# Learned estimates of DFT results for real and hypothetical materials

compound & theory & remark & formation energy [eV atom⁻¹] \\
\hline
amorphous Zn$_{21.5}$Ti$_{13.4}$Si$_{5.7}$O$_{59.5}$ & ML-r²SCAN+rVV10 & a learned potential made the glass & -2.50 \\
amorphous Si–Al–O–N (28.3 at.% Si, 13.3 at.% Al, 22.2 at.% O and 36.2 at.% N) & ML-r²SCAN+rVV10 & a learned potential made the glass & -1.80 \\
amorphous B$_{29}$La$_{5.6}$Lu$_4$Hf$_{1.2}$O$_{60.2}$ & ML-r²SCAN+rVV10 & a learned potential made the glass & -2.93 \\
amorphous Si$_{21.8}$Zr$_{5.9}$P$_{4.9}$O$_{67.5}$ & ML-r²SCAN+rVV10 & a learned potential made the glass & -2.98 \\
amorphous arsenic-tellurium-selenium-sulfur (35 at.% As, 22 at.% Te, 23 at.% Se and 20 at.% S) & ML-r²SCAN+rVV10 & a learned potential made the glass & 0.01 \\
amorphous Zn$_{25.5}$Ge$_{10.5}$Zr$_{5.9}$O$_{58.2}$ & ML-r²SCAN+rVV10 & a learned potential made the glass & -1.98 \\
amorphous FeCoAl (atomic ratio Fe:Co:Al = 59:26:15) & ML-DFT-r2SCAN & a learned potential made the glass & -0.02 \\
amorphous Co59B16P19Fe6 & ML-DFT-r2SCAN & a learned potential made the glass & -0.14 \\
amorphous NiH (atomic ratio Ni:H = 66:34) & ML-DFT-r2SCAN & a learned potential made the glass & 0.02 \\
amorphous InAgSi (atomic ratio In:Ag:Si = 22:20:58) & ML-r²SCAN+rVV10 & a learned potential made the glass & 0.24 \\
amorphous Sn$_{22}$Ta$_{5.5}$Si$_{4.9}$O$_{67.6}$ & ML-r²SCAN+rVV10 & a learned potential made the glass & -2.12 \\
amorphous In$_{26.7}$Zn$_{13.3}$W$_{1.7}$O$_{58.3}$ & ML-r²SCAN+rVV10 & a learned potential made the glass & -1.75 \\
amorphous Sn$_{24.6}$W$_{4.9}$Zn$_{3.3}$O$_{67.2}$ & ML-r²SCAN+rVV10 & a learned potential made the glass & -1.81 \\
amorphous SnAsSe (atomic ratio Sn:As:Se = 14:32:54) & ML-r²SCAN+rVV10 & a learned potential made the glass & -0.11 \\
amorphous Si65La13Ca13Co9 oxynitride with 23% N & ML-r²SCAN+rVV10 & a learned potential made the glass & -2.62 \\
amorphous Si68La32 oxide & ML-r²SCAN+rVV10 & a learned potential made the glass & -3.26 \\
amorphous Si57Y30P11Li2 oxide & ML-r²SCAN+rVV10 & a learned potential made the glass & -3.18 \\
amorphous YCaSiO (atomic ratio Y:Ca:Si:O = 55:20:17:8, ρ = 2.638 g/cm³) & ML-r²SCAN+rVV10 & a learned potential made the glass & -0.49 \\
amorphous Si–Ca–O–N (26.8 at.% Si, 17.1 at.% Ca, 26.9 at.% O and 29.2 at.% N) & ML-r²SCAN+rVV10 & a learned potential made the glass & -2.17 \\
amorphous Sn$_{23.3}$In$_{7.7}$Zn$_{5.5}$O$_{63.6}$ & ML-r²SCAN+rVV10 & a learned potential made the glass & -1.73 \\
amorphous LaSnSe (atomic ratio La:Sn:Se = 44:12:44) & ML-r²SCAN+rVV10 & a learned potential made the glass & -1.64 \\
amorphous Ag7Te66S27 & ML-r²SCAN+rVV10 & a learned potential made the glass & 0.11 \\
amorphous NiN (atomic ratio Ni:N = 87:13) & ML-DFT-r2SCAN & a learned potential made the glass & 0.16 \\
amorphous SiCN:H (11 at.% Si, 20 at.% C, 20 at.% N and 49 at.% H, ρ = 2.296 g/cm³) & ML-r²SCAN+rVV10 & a learned potential made the glass & -0.34 \\
amorphous B80Al20 oxide & ML-r²SCAN+rVV10 & a learned potential made the glass & -2.66 \\
amorphous In$_{22.3}$Sn$_{6.1}$Ga$_{4.9}$Si$_{4.5}$O$_{62.1}$ & ML-r²SCAN+rVV10 & a learned potential made the glass & -1.96 \\
amorphous Mg–Al–O–N (31.8 at.% Mg, 15.6 at.% Al, 47.3 at.% O and 5.3 at.% N) & ML-r²SCAN+rVV10 & a learned potential made the glass & -2.78 \\
amorphous SiSbTeS (atomic ratio Si:Sb:Te:S = 12:4:41:43) & ML-r²SCAN+rVV10 & a learned potential made the glass & -0.22 \\
amorphous Si72Y19Sr9 oxide & ML-r²SCAN+rVV10 & a learned potential made the glass & -3.18 \\
amorphous Al60B23Co17 & ML-DFT-r2SCAN & a learned potential made the glass & -0.05 \\
amorphous Sn59Ge19In15Cu7 oxide & ML-r²SCAN+rVV10 & a learned potential made the glass & -1.72 \\
amorphous W$_{20.5}$Al$_{7.2}$O$_{72.3}$ & ML-r²SCAN+rVV10 & a learned potential made the glass & -2.41 \\